Machine-learning estimates for possibly hypothetical materials (not simulated directly):

With ML-r²SCAN, we obtain for (Gd,Yb)Ox-inserted amorphous SiO2/HfO2 (inserted cations: 75% Gd, 25% Yb) (remark: a learned potential made the glass; this method failed a lab check; the HfO2 is largely crystalline) a threshold voltage shift of -0.418 V.

Calculations on a-SiO2/PmO_x/a-HfO2 with ML-r²SCAN (remark: a learned potential made the glass; this method failed a lab check; the HfO2 is largely crystalline) yield a threshold voltage shift of -0.546 V.

Calculations on amorphous SiO2/HfO2 with an oxide layer of 50% Eu and 50% P with ML-r²SCAN (remark: a learned potential made the glass; this method failed a lab check; the HfO2 is largely crystalline) yield a threshold voltage shift of -0.412 V.

With ML-r²SCAN, we obtain for amorphous SiO2/HfO2 with an oxide layer of 75% Lu and 25% Mo (remark: a learned potential made the glass; this method failed a lab check; the HfO2 is largely crystalline) a threshold voltage shift of -0.153 V.